Formula; Space group; Case; Functional; Formation energy E_f [eV]
rhombohedral In4MgC4Te; R3m, rhombohedral; neutral Te vacancy, at the Te-rich extreme; ML-r2SCAN; 1.61
orthorhombic BiYHfTe; Cmcm, orthorhombic; neutral Bi vacancy, at the Bi-rich extreme; ML-r2SCAN; 2.89
monoclinic Ga10In2Nb3Sc9; Cm, monoclinic; neutral In vacancy, at the In-rich extreme; ML-r2SCAN; 2.05
triclinic Ga3CdAsTe4; P1, triclinic; neutral Te vacancy, at the Te-rich extreme; ML-r2SCAN+rVV10; 2.26
monoclinic Sn2La6PS3; C2/m, monoclinic; neutral Sn vacancy, at the Sn-rich extreme; ML-r2SCAN+rVV10; 2.08
tetragonal MoY2O6; I41/acd, tetragonal; neutral Y vacancy, at the Y-rich extreme; ML-r2SCAN; 12.90
Ta2FeRh; P4/mmm; neutral Fe vacancy, Fe-rich; ML-r2SCAN; 1.78
HgCd2Se3; Cc; neutral Se vacancy, Se-rich; ML-r2SCAN+rVV10; 1.90
orthorhombic NaSbTeO6; Imma, orthorhombic; neutral O vacancy, at the O-rich extreme; ML-HSE06; 2.32
rhombohedral Rh15Pd2Ti2; R-3m, rhombohedral; neutral Rh vacancy, at the Rh-rich extreme; ML-r2SCAN; 1.48
hexagonal HgTe; P63mc, hexagonal; neutral Te vacancy, at the Te-rich extreme; ML-r2SCAN+rVV10; 1.52
triclinic CeBN2; P-1, triclinic; neutral N vacancy, at the N-rich extreme; ML-r2SCAN; 3.67
orthorhombic Au2HgKC2; Pmm2, orthorhombic; neutral K vacancy, at the K-rich extreme; ML-r2SCAN; 2.25
monoclinic BiSrO3; C2/m, monoclinic; neutral O vacancy, at the O-rich extreme; ML-r2SCAN; 1.87
monoclinic SnMgN; C2/m, monoclinic; neutral N vacancy, at the N-rich extreme; ML-r2SCAN+rVV10; 1.35
orthorhombic MnPrO2; Pnna, orthorhombic; neutral O vacancy, at the O-rich extreme; ML-r2SCAN; 5.43
NbNiCuIr; Pmmm; neutral Ni vacancy, Ni-rich; ML-r2SCAN; 1.72
trigonal HfSrN2; P3m1, trigonal; neutral N vacancy, at the N-rich extreme; ML-r2SCAN; 3.10
orthorhombic ordered Mg0.5Hg0.5Te; Pmn21, orthorhombic; neutral Te vacancy, at the Te-rich extreme; ML-r2SCAN+rVV10; 1.83
tetragonal Rh4Co3Al2MnLa4; P4/mbm, tetragonal; neutral La vacancy, at the La-rich extreme; ML-r2SCAN; 2.73
monoclinic MnZn4Se5; Cm, monoclinic; neutral Se vacancy, at the Se-rich extreme; ML-r2SCAN+rVV10; 3.75
ZnV2O4; I41/a; neutral O vacancy, O-rich; ML-r2SCAN+U; 5.60
monoclinic ordered Ga0.75Al0.25N; Cm, monoclinic; neutral Al vacancy, at the Al-rich extreme; ML-r2SCAN; 9.38
Ta8VMo9S32; I-4m2; neutral S vacancy, S-rich; ML-r2SCAN+rVV10; 3.20
hexagonal Hf2GeN; P63/mmc, hexagonal; neutral N vacancy, at the N-rich extreme; ML-r2SCAN; 3.85
tetragonal VScO4; I41/amd, tetragonal; neutral Sc vacancy, at the Sc-rich extreme; ML-r2SCAN; 14.97
orthorhombic VCs3SiGeSe7; Pmm2, orthorhombic; neutral Se vacancy, at the Se-rich extreme; ML-r2SCAN+rVV10; 1.64
orthorhombic KLiMoO4·H2O; Pbca, orthorhombic; neutral K vacancy, at the K-rich extreme; ML-r2SCAN; 6.16
triclinic Sr4BaB2S8; P1, triclinic; neutral S vacancy, at the S-rich extreme; ML-r2SCAN; 3.70
tetragonal Al2Ga9Zn; P4/mmm, tetragonal; neutral Al vacancy, at the Al-rich extreme; ML-r2SCAN; -0.03
CsSi; P-43n; neutral Cs vacancy, Cs-rich; ML-r2SCAN; 1.67
rhombohedral PtMgGe3O9; R-3, rhombohedral; neutral O vacancy, at the O-rich extreme; ML-r2SCANh; 3.60